These calculated values have been blurred a little, so none is exact

approximate hybrid DFT (HSE06) run on gallium(III) antimonide (GaSb), V_Sb–V_Ga (remark: v_Sb can rearrange into a lower defect) finished: pair binding energy (positive means attraction) for neutral pair from neutral constituents = 1.74 eV
approximate hybrid DFT (HSE06) run on 4H-carborundum [P63mc, no. 186], Si_C–O_C finished: pair binding energy (positive means attraction) for O_C^{••} + Si_C^{×} ⇌ (O_C–Si_C)^{••} = 0.24 eV
approximate hybrid DFT (HSE06) run on gallium(III) nitride (GaN), V_Ga–C_Ga finished: pair binding energy (positive means attraction) for C_Ga^{•} + V_Ga′ ⇌ (C_Ga–V_Ga)^{×} = 2.04 eV
approximate hybrid DFT (HSE06) run on wurtzite AlN [P63mc], C on N's site next to Zn on Al's site finished: (-/2-) charge transition level above the VBM = 2.71 eV
approximate hybrid DFT (HSE06) run on monoclinic zirconium oxide [P21/c, no. 14], Si_Zr–La_Zr (remark: the host may rearrange around La_Zr–Si_Zr(+1)) finished: pair binding energy (positive means attraction) for La_Zr^{×} + Si_Zr^{•} ⇌ (La_Zr–Si_Zr)^{•} = 0.98 eV
approximate DFT (r2SCAN) run on bulk 2H-tungsten(IV) selenide, indium hopping between interstitial positions, q=+1 (remark: r2SCAN's barrier changed by -0.24 eV from the smaller supercell to the larger, so it may not be converged in the cell's size) finished: migration barrier in the (0 0 1) plane = 1.3 eV
approximate hybrid DFT (HSE06) run on zinc(II) oxide (ZnO), H_i–Ag_Zn finished: pair binding energy (positive means attraction) for Ag_Zn^{×} + H_i^{•} ⇌ (Ag_Zn–H_i)^{•} = 0.79 eV
approximate hybrid DFT (HSE06) run on cubic boron monoarsenide [F-43m, no. 216], Si_B–As_B finished: pair binding energy (positive means attraction) for As_B^{•} + Si_B^{•} ⇌ (As_B–Si_B)^{••} = -0.58 eV